Estimates for ideal, clean interfaces

Q: What does ML-r2SCAN+rVV10 give for a bcc Mo (110)/cubic BP (100) junction (remark: this method failed a lab check: work of separation)?
A: The work of separation is 4.23 J/m².

Q: What does ML-r2SCAN+rVV10 give for a hexagonal TaB₂ (101̄1)/monoclinic Ga₂O₃ (100) junction (remark: this method failed a lab check: work of separation)?
A: The work of separation is 0.82 J/m².

Q: What does ML-r2SCAN+rVV10 give for a bcc V (100)/cubic Sc₃InN (100) junction?
A: The work of separation is 2.89 J/m².

Task: estimate the ML-r2SCAN+rVV10 result for an orthorhombic Pd₇Se₄ (100)/A15 Nb₃Au (100) junction.
Answer: work of separation 4.11 J/m²

Task: estimate the ML-r2SCAN+rVV10 result for a cubic Cu₃TaSe₄ (100)/Ruddlesden-Popper Ca₃Ti₂O₇ (100) junction.
Answer: work of separation 0.96 J/m²

Task: estimate the ML-r2SCAN+rVV10 result for an AlB2-type YSi₂ (101̄0)/L21 Co₂FeAl (100) junction.
Answer: work of separation 5.2 J/m²

Q: What does ML-r2SCAN+rVV10 give for a rhombohedral Ni₃C (101̄4)/hexagonal BaAgP (101̄0) junction (remark: this method failed a lab check: work of separation)?
A: The work of separation is 1.93 J/m².

Task: estimate the ML-r2SCAN+rVV10 result for a rhombohedral KDyS₂ (0001)/orthorhombic KAuO₂ (001) junction.
Answer: work of separation 0.84 J/m²